Estimates, from a fitted model

For each compound: ML-estimated lattice parameter a [ångströms]; ML-estimated Debye temperature [kelvins]; ML-estimated enthalpy of formation [eV per atom]; ML-estimated total thermal conductivity [W/(m K)]; ML-estimated bulk modulus K [gigapascals]
Ce₂Ag₂₁B₆ (Fm-3m, no. 225): 10.20 211 0.05 21 100
PbTi₀.₅₄Sn₀.₄₆O₃ (P4mm, no. 99): 4.134 311 -2.1 2.5 110
Ir₀.₉₁Re₀.₀₉ (P6₃/mmc, no. 194): 5.863 406 -0.06 80 350
YbHS (P4/nmm, no. 129): 3.941 306 -1.5 3.1 63
Sc₅ZnCo₄ (Pm-3m, no. 221): 3.248 388 -0.37 35 100
Ag0.12AlNa0.88Se2 (I-42d): 8.69 208 -1.2 0.9 31
Mo₀.₄₆Mn₄.₅₄SiB₂ (I4/mcm, no. 140): 5.977 599 -0.40 10 180
MgTl2SnTe4 (I-42m): 8.47 135 -0.46 0.46 20
VIn(BaO₃)₂ (P4mm, no. 99): 6.114 420 -2.8 2.7 120
Ge₁.₈Si₀.₂W (I4/mmm, no. 139): 3.378 481 -0.04 26 190
LaRh2B2O (I4/mmm): 4.519 401 -1.3 16 190
Mg3Mn20Ga6 (Fm-3m): 5.870 397 -0.15 11 100
CeSbPd₅ (R-3, no. 148): 4.702 249 -0.72 11 130
Sr2MgC6N6O6 (R-3): 7.34 451 -1.3 3.9 70
Li2MgGaF7 (P3121): 7.14 480 -3.3 3.2 61
NdMnIn (P-62m, no. 189): 6.88 218 -0.38 2.2 56
Ni₂CuSi₂O₇ (P-42₁m, no. 113): 7.85 552 -2.1 4.7 140
MgTeCu₂ (Fm-3m, no. 225): 6.42 247 -0.34 23 71
SbCuTb (P-62m, no. 189): 4.675 281 -0.78 8 75
lithium ytterbium sulfide (LiYbS₂) (R-3m, no. 166): 3.898 303 -2.0 2.6 60
HClO (R-3): 6.95 188 -0.33 1.6 8
Tm₀.₆Dy₀.₄Al₂ (Fd-3m, no. 227): 7.85 385 -0.53 17 90
Cs₃Nb₃Si₂O₁₃ (P-62m, no. 189): 9.70 400 -2.8 1.4 90
Sm₂Cu₃Cl₁₄ (R-3m, no. 166): 8.64 178 -1.5 1.0 18
Ho₂MgNi (Fm-3m, no. 225): 8.13 199 -0.28 13 55
ZrAgSnSb (P4/nmm): 4.217 280 -0.50 21 90
Zr(FeSi)₆ (P6/mmm, no. 191): 5.199 624 -0.48 5.4 190
Er2MgCu2 (P4/mbm): 7.49 187 -0.27 16 63
SrPdSb (P63/mmc): 4.513 219 -1.0 19 59
Sm₄MnMg (F-43m, no. 216): 12.60 186 -0.08 0.9 43
Gd₄As₆Fe₇ (Im-3m, no. 229): 5.190 297 -0.73 5.3 90
Fe0.02Au0.98 (Fm-3m): 6.142 159 0.03 160 170